Rough figures, taken from calculations and perturbed at random.

[approximate HSE] The transition level above valence band (0/-2) for Si-site P next to Si-site P in zircon (ZrSiO₄) is 5.91 eV.
The predicted transition level above valence band (+3/+2) for O-site N next to interstitial H in β-Ga₂O₃, using approximate r²SCAN, is about -0.09 eV.
Modelling Sc-site Al next to Sc-site Zr in cubic Sc₂O₃ (Ia3̄, no. 206) with approximate r²SCAN, one finds that the transition level above valence band (0/-1) is 4.4 eV.
If you need the transition level above valence band (0/-2) for Si-site Al next to Si-site P in zircon (ZrSiO₄), approximate PBE0 gives about 5.93 eV.
For reference, the approximate PBE0 transition level above valence band (+4/0) for Al-site C next to O-site N in α-Al₂O₃ (remark: C_Al–N_O(+4) has rearranged away from the named sites) is about 2.34 eV.
Estimated transition level above valence band (+1/0) for C on N's site next to Ge on Al's site in wurtzite AlN (P63mc) (approximate HSE): 0.70 eV.
Using approximate r²SCAN, we find that the transition level above valence band (+2/0) for N-site O next to N-site O in zincblende BN is about 3.31 eV.
Modelling Si-site B next to a N-on-O antisite in sinoite (Si₂N₂O) with approximate r²SCAN, one finds that the transition level above valence band (-1/-2) is 2.80 eV.
